# Machine-learning estimates for possibly hypothetical materials (not calculations)

Task: estimate the ML-r2SCAN+rVV10 result for amorphous Ga₉Si₄₄H₄₇ (at.%, 1.749 g/cm3) (remark: a learned potential made the glass).
Answer: Young modulus 47 GPa

Task: estimate the ML-r2SCAN+U and HSE06 result for NdLu₂MnGa₃Sn₂O₁₅ in R3.
Answer: high-frequency dielectric constant 4.5

Q: What does ML-r2SCAN with HSE06 band edges give for the LaZn/diamond(111) interface (remark: this method failed a lab check)?
A: The φBn is 4.1 eV.

Task: estimate the ML-r2SCAN result for Ir3Cd on amorphous HfSiO4 (remark: a learned potential made the glass).
Answer: unrelaxed work of separation 0.7 J m-2

Q: What does ML-r2SCAN give for Nb₃NiSi₂ in Pmc2₁?
A: The plasma frequency is 2.3 eV.

Task: estimate the ML-HSE06 + SOC result for the junction between In₀.₃₁₂₅Ga₀.₆₈₇₅As and Al₀.₃₇₅Ga₀.₆₂₅As₀.₇₅P₀.₂₅ (substrate: GaAs(001)) (remark: this method failed a lab check).
Answer: barrier height for holes going from the first layer to the second layer 0.4 eV

Q: What does ML-r2SCAN+U+rVV10 give for Al2V2FeSe2Cl3O12 in Fdd2?
A: The hole effective mass is 10 m_0.

Task: estimate the ML-HSE06 on a learned potential's paths result for Cu diffusion via vacancies in CuV₂S₆ in P1̄ (ion charge: 2, path: the easiest).
Answer: migration barrier 0.9 eV

Q: What does ML-r2SCAN give for Mn₇AlGa₉Fe₁₄Ni₅ in Cmmm?
A: The plasma frequency is 3.7 eV.

Task: estimate the ML-r2SCAN with HSE06's shift result for amorphous Al₀.₅₃Y₀.₂Si₀.₁₇Hf₀.₁O₁.₂₀₉N₀.₂₈₄ (remark: a learned potential made the glass; this method failed a lab check).
Answer: estimated optical band gap Eg from the Tauc plot 4.8 eV

Q: What does ML-r2SCAN give for Hf3Cr3Pd2N4 in P-421m?
A: The estimated band gap Eg is 0.0 eV.

Task: estimate the ML-r2SCAN result for Mg₂SnGeP₄ in I4̄ (at 300 K).
Answer: isotopically pure lattice thermal conductivity 20 W m-1 K-1

Q: What does ML-r2SCAN give for CaMg₁₄ZnO₁₆ in Pmmm?
A: The hole effective mass is 1.5 m_0.

Task: estimate the ML-r2SCAN result for La8PdIn2 in Immm.
Answer: plasma frequency 2.4 eV

Task: estimate the ML-r2SCAN result for amorphous (Ta₂O₅)₀.₇₄(Sc₂O₃)₀.₂₆ (remark: a learned potential made the glass).
Answer: εs 19

Q: What does ML-r2SCAN+rVV10 give for Li₂Ru(OH)₆ in P1?
A: The me* is 16 m_0.

Q: What does ML-r2SCAN give for a-SiO₂/a-HfO₂ (oxide layer: 75% Rb + 25% P) (remark: a learned potential made the glass; this method failed a lab check; the HfO2 is largely crystalline)?
A: The threshold-voltage change (ΔVTH) is -1.68 V.

Q: What does ML-r2SCAN+rVV10 give for monolayer HfSe2 on Ti2CCl2?
A: The unrelaxed work of separation W_sep is 0.2 J m-2.

Task: estimate the ML-r2SCAN result for NaAuGa₂S₄ in I4̄.
Answer: me* 0.20 m_0

Task: estimate the ML-r2SCAN result for SnGe2O6 in C2/c.
Answer: hole effective mass 4 m_0

Q: What does ML-r2SCAN+rVV10 give for P41212 SiO2(001) on R-3m B6As(0001) (remark: this method failed a lab check)?
A: The ideal work of separation is 2.9 J m-2.

Task: estimate the ML-evGW0 result for GaC₄N₂H₄Cl₃ in P3m1.
Answer: estimated band gap Eg 6.4 eV

Task: estimate the ML-r2SCAN result for Ba₂Sr₃Hf₁₀Sc₂ in P6̄2m.
Answer: plasma frequency 2.0 eV

Task: estimate the ML-r2SCAN+rVV10 result for Sn3FeSe2 in I4/mmm.
Answer: plasma frequency 3.0 eV

Q: What does ML-r2SCAN give for Ge as a dilute alloying solute in Hf (hafnium) in P6₃/mmc?
A: The enthalpy of solution from the pure element is -0.6 eV.

Task: estimate the ML model of a dielectric-dependent hybrid + SOC result for Ba0.5Sr0.5TiO3/BiAl0.5Y0.5O3 on AgTaO3(001) (remark: this method failed a lab check).
Answer: barrier height for holes going from the first layer to the second layer -0.4 eV

Task: estimate the ML-r2SCAN result for Nb3Se4 in C2/m.
Answer: mean linear CTE at room temperature 11 ppm/°C

Task: estimate the ML-r2SCAN result for melt-quenched amorphous SiScLaOxNy (Si:Sc:La = 79:15:6, O:N = 77:23) (remark: a learned potential made the glass).
Answer: energy of formation per atom -2.6 eV/atom

Task: estimate the ML-r2SCAN+rVV10 result for the (001) Li₈BeSiTeAs₄ surface in Immm (from the bulk band edges).
Answer: ionisation energy 3.6 eV

Task: estimate the ML-r2SCAN+rVV10 result for NiAl(110) on Li3PO4(110) (lithiophosphate structure) (remark: this method failed a lab check).
Answer: ideal work of separation 0.5 J m-2

Task: estimate the ML-r2SCAN+rVV10 with HSE06 band edges result for NiAl(110)/ZnO(101̄0) (wurtzite type).
Answer: φBn -0.1 eV

Q: What does ML-r2SCAN+rVV10 give for BaSnTe₂ in P2₁ (at 300 K)?
A: The isotopically pure lattice thermal conductivity is 0.6 W m-1 K-1.